{"compound": "monoclinic Li2Ca4SbAsO2", "space_group": "#15", "method": "ML-DFT-HSE06", "estimated band-gap energy [eV]": 1.71}
{"compound": "RuCoSi", "space_group": "P-62m", "method": "ML-DFT-HSE06", "estimated band-gap energy [eV]": 0.00}
{"compound": "monoclinic Mg3Ga2S6", "space_group": "#5", "method": "ML-DD-r2SCANH with spin-orbit coupling", "estimated band-gap energy [eV]": 4.51}
{"compound": "trigonal Ac3ZnGa5O14", "space_group": "#150", "method": "ML-DFT-HSE06", "estimated band-gap energy [eV]": 0.64}
{"compound": "monoclinic C4H8F4O2Te", "space_group": "#15", "method": "ML-DFT-HSE06", "estimated band-gap energy [eV]": 5.37}
{"compound": "tetragonal Ba2ZrTiN4", "space_group": "#99", "method": "ML-DFT-HSE06", "estimated band-gap energy [eV]": 1.85}
{"compound": "monoclinic CaPtF5", "space_group": "#15", "method": "ML-DFT-HSE06", "estimated band-gap energy [eV]": 2.54}
{"compound": "monoclinic Cd2GaSb2As", "space_group": "#8", "method": "ML-DFT-HSE06", "estimated band-gap energy [eV]": 0.05}